Machine-learning estimates for real and hypothetical materials.

Tl(0001) on WO3(001) (monoclinic tungsten trioxide structure) | ML-r2SCAN+rVV10 with HSE06 band edges | electron barrier 0.28 eV
Cu(001) on a TiO2(110) (rutile structure) substrate | ML-r2SCAN+rVV10 with HSE06 band edges | electron barrier 0.46 eV
Ni(001) on ZnF2(110) (rutile structure) | ML-r2SCAN+rVV10 with HSE06 band edges | electron barrier 1.71 eV
K(110) on a SiC(110) (zinc blende structure) substrate | ML-r2SCAN+rVV10 with HSE06 band edges | electron barrier 0.35 eV
CuZn(110) on an InTaO4(−111) (wolframite type) substrate | ML-r2SCAN+rVV10 with HSE06 band edges | electron barrier 1.96 eV
Ga(010) on a HfSiO4(101) (zircon type) substrate | ML-r2SCAN+rVV10 with HSE06 band edges | electron barrier 3.20 eV
Tl(0001) on a Si-terminated La2SiO5(010) (X1 oxyorthosilicate type) substrate | ML-r2SCAN+rVV10 with HSE06 band edges | electron barrier 2.01 eV
Pt(001) on a La2SiO5(−101) (X1 oxyorthosilicate type) substrate | ML-r2SCAN+rVV10 with HSE06 band edges | electron barrier 3.66 eV
Ti(0001) on LiCl(001) (rock salt structure) | ML-r2SCAN+rVV10 with HSE06 band edges | electron barrier 2.53 eV
Al(001) on an YAlO3(100) (orthorhombic perovskite type) substrate | ML-r2SCAN+rVV10 with HSE06 band edges | electron barrier 2.65 eV
Y(0001) on a Sr-terminated SrZrO3(101) (orthorhombic perovskite type) substrate | ML-r2SCAN+rVV10 with HSE06 band edges | electron barrier 0.65 eV
Os(0001) on a NaCl(110) (rock salt type) substrate | ML-r2SCAN+rVV10 with HSE06 band edges | electron barrier 2.84 eV
Rh(111) on a TeO2(100) (paratellurite type) substrate | ML-r2SCAN+rVV10 with HSE06 band edges | electron barrier 2.10 eV
Ir(111) on a MgF2(100) (rutile type) substrate | ML-r2SCAN+rVV10 with HSE06 band edges | electron barrier 3.50 eV
Pd(111) on a MgF2(110) (rutile type) substrate | ML-r2SCAN+rVV10 with HSE06 band edges | electron barrier 3.52 eV
Sb(0001) on a PbWO4(001) (scheelite type) substrate | ML-r2SCAN+rVV10 with HSE06 band edges | electron barrier 1.23 eV
Bi(0001) on Sb2O3(100) (valentinite structure) | ML-r2SCAN+rVV10 with HSE06 band edges | electron barrier 1.35 eV
Mo(110) on a Hf-terminated SrHfO3(010) (orthorhombic perovskite type) substrate | ML-r2SCAN+rVV10 with HSE06 band edges | electron barrier 1.94 eV
Ni(111) on an AlF3(11−20) (rhombohedral trifluoride type) substrate | ML-r2SCAN+rVV10 with HSE06 band edges | electron barrier 1.97 eV
CuPd(110) on an AlF3(11−20) (rhombohedral trifluoride type) substrate | ML-r2SCAN+rVV10 with HSE06 band edges | electron barrier 1.88 eV
CuPd(110) on a BiOCl(001) (matlockite type) substrate | ML-r2SCAN+rVV10 with HSE06 band edges | electron barrier 0.02 eV
Rh(001) on an In2O3(11−20) (corundum structure) substrate | ML-r2SCAN+rVV10 with HSE06 band edges | electron barrier -0.25 eV
Pt(001) on a TiO2(001) (brookite structure) substrate | ML-r2SCAN+rVV10 with HSE06 band edges | electron barrier 1.12 eV
Os(0001) on a MgTiO3(10−14) (ilmenite type) substrate | ML-r2SCAN+rVV10 with HSE06 band edges | electron barrier 1.38 eV
Sb(0001) on a Sr-terminated SrZrO3(101) (orthorhombic perovskite type) substrate | ML-r2SCAN+rVV10 with HSE06 band edges | electron barrier 3.15 eV
Cu(111) on a Hf-terminated SrHfO3(101) (orthorhombic perovskite type) substrate | ML-r2SCAN+rVV10 with HSE06 band edges | electron barrier 2.67 eV
CuAu(101) on a Ti-terminated CaTiO3(010) (orthorhombic perovskite type) substrate | ML-r2SCAN+rVV10 with HSE06 band edges | electron barrier 0.59 eV
Pt3Sn(111) on a HfO2(100) (polar orthorhombic hafnia structure) substrate | ML-r2SCAN+rVV10 with HSE06 band edges | electron barrier 2.35 eV
Al(111) on a GaPO4(01−12) (berlinite type) substrate | ML-r2SCAN+rVV10 with HSE06 band edges | electron barrier 1.97 eV
Ru(0001) on a SrO(001) (rock salt type) substrate | ML-r2SCAN+rVV10 with HSE06 band edges | electron barrier 2.47 eV
Al3Sc(111) on a Li2SiO3(100) (lithium metasilicate type) substrate | ML-r2SCAN+rVV10 with HSE06 band edges | electron barrier 2.68 eV
Ni(001) on CdF2(110) (fluorite structure) | ML-r2SCAN+rVV10 with HSE06 band edges | electron barrier 0.55 eV